Estimates from a network trained on simulations for known or invented materials (not first-principles results).

trigonal Ba₂Zn₂AgAu (space group P3̄1m) | ML-DFT (r2SCAN) | plasma frequency 3.9 eV
orthorhombic CaCuNiTe₃ (space group Ama2), one nickel and one calcium atom with their lattice sites swapped, charge: 0 | ML-DFT (r2SCAN) | E_f (close antisite pair) 1.8 eV
orthorhombic YRhSn (100) (space group Pnma) | ML-DFT (r2SCAN) | workfunction 2.8 eV
tetragonal Ru₅Al₂Si (space group I4/mmm) | ML-hybrid DFT (HSE06) | predicted Eg 0.0 eV
monolayer MoSi2N4 on VTe2 | ML-r²SCAN+rVV10 with HSE06 band edges (remark: this method failed a lab check) | Schottky barrier to the conduction band 1.1 eV
Ta₀.₅₆Ga₀.₃₄Y₀.₁O₂.₀₆ glass | an ML model of a learned potential | specific mass 6.0 g/cc
monoclinic CsIr₄O₈ (space group C2/m) | ML-DFT (r2SCAN) | plasma frequency 1.3 eV
VWO4 (space group Cmmm) | ML-GW (G0W0 from HSE06) | predicted Eg 0.9 eV